{"compound": "C20H15NCl", "space_group": "C2, No. 5", "method": "ML-r²SCAN+rVV10", "effective mass of a hole (m*h) [m0]": 7}
{"compound": "HfW3Cl10", "space_group": "R-3", "method": "ML-r²SCAN+rVV10", "effective mass of a hole (m*h) [m0]": 10}